Surrogate-model predictions

Compound, Symmetry, System, Method, Remark, Result
4H-SiC, -, nearest-neighbor pair of cadmium at a carbon site and boron at a carbon site, ML-estimated HSE06, shallow levels aren't counted, energy of the 0/-1 transition above the valence band top 1.26 eV
β-Ga2O3, -, C_O-Ge_Ga complex, surrogate HSE06, -, fixed-charge binding energy for C_O(-2) + Ge_Ga(+1) → C_O–Ge_Ga(-1) 1.61 eV
θ-Al2O3, -, As on Al's site next to Cd on Al's site, ML-HSE06, shallow levels aren't counted, thermodynamic charge transition level (+2/+1) from the valence band 0.08 eV
C, Fd-3m, "complex of substitutional aluminum on the carbon sublattice and an extra, interstitial oxygen atom", ML-estimated HSE06, -, neutral complex dissociation energy 2.07 eV